ML-r2SCAN meta-GGA predicts that Na3Sc(BO3)2 in P21/c (at 300 K) has a phonon thermal conductivity parallel to c of 1.3 W m-1 K-1. ML-r2SCAN meta-GGA predicts that orthorhombic LiZn2NH2 in Pnma has a phonon contribution to the Helmholtz free energy (T = 50 K) of 112 meV/atom.